Learned estimates of DFT results for real and hypothetical materials (not simulated directly).

ML-HSE06 predicts that N on O's site in Y2O3 [Ia-3] (remark: further charges may be stable) has a transition level above valence band (0/-1) of 2.4 eV.